Wherever a method is named below, the value is a machine-learned estimate of what it would give, not a calculation or measurement. Some random noise has been added.

As for the Ru(0001)/baddeleyite-structured HfO2(-111) boundary decorated with 9.2 oxygen atoms per square nanometre (remark: this method failed a lab check: a work of adhesion's change between two substrates), the separation energy per unit area (after relaxation, impurity kept on the side that minimizes the energy) with ML-r²SCAN+rVV10 comes out at about 1.18 J m⁻².
This section concerns an interface between HfGe2 and Si(110) containing gallium on a host lattice site (remark: an idealized interface), whose bulk-to-interface segregation energy in ML-r2SCAN is about -1.0 eV.
We consider a nitrogen–chromium defect pair (N_Si–Cr_Si) in diamond cubic elemental silicon, for which the ML-HSE06 Eb (neutral pair from neutral constituents, positive = bound) is about 2.02 eV.
With exchange and correlation described by ML-r2SCAN, the segregation energy per dopant atom for interstitial iron where PdCu3 (relaxed from COD 5910109) meets Si(110) (remark: an idealized interface) is -1.6 eV.
The relaxed work of adhesion that ML-r2SCAN assigns to Rh(111)/tetragonal zirconia-structured HfO2(001) with boron at 7.9 atoms per nm² between film and substrate (remark: not checked against measurements) is 1.84 J m⁻².
Result for Al3Sc(111)/α-cristobalite-structured SiO2(001) with 5.6e14 boron atoms per square centimetre between film and substrate (remark: this method failed a lab check: a work of adhesion's change between two substrates), ML-r²SCAN+rVV10 level, relaxed separation energy per unit area: 1.3 J m⁻².
Density functional theory with ML-HSE06 puts the binding energy (neutral defects, positive if bound) for a Hf vacancy defect paired with an Au atom occupying a Hf lattice site in ZrHfO4 (#7, atomically ordered alloy) at 0.9 eV.
What does ML-r2SCAN give for the interface segregation energy (lowest-energy interface site minus semiconductor bulk site) of the Mo_i defect at the a-Zr0.9Y0.1O1.95/Si(001) interface (remark: an idealized interface; a learned potential made the glass)? 0.01 eV.
Estimated film-substrate work of separation (including relaxation, with the impurity remaining on the surface where it is more stable) for Zn(0001) bonded to C49-structured TiSi2(001) with 5.6 atoms/nm² of chromium in between (remark: this method has passed no lab check, and failed one on pairs that react) (ML-r²SCAN+rVV10): about 2.56 J m⁻².
The ML-HSE06 E_bind (neutral defects, positive means attraction) for N on O's site next to interstitial Nb in alpha-quartz GeO2 (P3121) is about 4.1 eV.
As for the complex formed when a single aluminum interstitial joins the Ga2V complex in diamond-cubic Ge (Fd-3m), the incremental binding energy (separate cluster and interstitial minus the combined complex, all neutral) with ML-HSE06 comes out at about 4.6 eV.
